Approximate values from a learned model for real and hypothetical materials (not calculations)

crystal  space group  functional  states at the Fermi level [per eV per atom]
Sc2AgIn intermetallic  P4/mmm  ML-r2SCAN  0.690
ScY3Ni4  P4/mmm  ML-r2SCAN  0.672
Ga5Pt2Te4  P2/m  ML-r2SCAN  0.237
La7Ti7MnIr14 intermetallic  Fm-3m  ML-r2SCAN  0.486